Learned estimates of DFT results for real and hypothetical materials (not simulated directly).

Task: estimate the ML-HSE06+D3 result for ZrCdO$_3$ (R$\bar{3}$).
Answer: predicted band gap 4.91 eV

Q: What does ML-HSE06 hybrid DFT give for Ag$_2$Ca$_3$Br$_8$ (C2/m)?
A: The predicted band gap is 4.47 eV.

Q: What does ML-GW (G0W0 from r2SCAN) give for Zn$_3$ScTmP$_2$O$_{11}$ (Pmmm) (remark: 4f levels left out)?
A: The predicted band gap is 6.15 eV.

Q: What does ML-GW (G0W0 from r2SCAN) give for LiBO$_2$ (P6$_3$/mmc)?
A: The predicted band gap is 9.25 eV.

Q: What does ML-GW (G0W0 from r2SCAN) give for ThSiO$_4$ (I4$_1$md)?
A: The predicted band gap is 6.56 eV.

Task: estimate the ML-HSE06 hybrid DFT result for PdY$_5$Se$_4$ (C2/m).
Answer: predicted band gap 0.00 eV

Task: estimate the ML-HSE06 hybrid DFT result for OsTe$_{15}$O$_{48}$ (R$\bar{3}$).
Answer: predicted band gap 1.68 eV

Q: What does ML-HSE06 hybrid DFT give for Sn$_2$GeF$_8$ (C2/m)?
A: The predicted band gap is 4.95 eV.

Q: What does ML-HSE06 hybrid DFT give for BiSbO$_3$ (Pn$\bar{3}$)?
A: The predicted band gap is 3.49 eV.

Task: estimate the ML-HSE06 hybrid DFT result for ZrYNaON$_2$ (R3m).
Answer: predicted band gap 3.18 eV

Task: estimate the ML-DD-RSH-CAM with spin-orbit coupling result for ordered Ba$_{2.5}$Sr$_{0.5}$MgSi$_2$O$_8$ (P3m1).
Answer: predicted band gap 8.41 eV

Task: estimate the ML-HSE06 hybrid DFT result for RhGdBr$_6$ (C2).
Answer: predicted band gap 2.80 eV

Q: What does ML-HSE06 hybrid DFT give for TiMgLuH$_7$ (Pm)?
A: The predicted band gap is 0.37 eV.

Q: What does ML-HSE06 hybrid DFT give for ErOCl (P2$_1$/c) (remark: 4f levels left out)?
A: The predicted band gap is 6.45 eV.

Task: estimate the ML-HSE06 hybrid DFT result for Y$_2$Ba$_2$Si$_2$O (I4/mmm).
Answer: predicted band gap 0.00 eV

Task: estimate the ML-HSE06 hybrid DFT result for Sc3P2O7Cl (P42/mnm).
Answer: predicted band gap 3.48 eV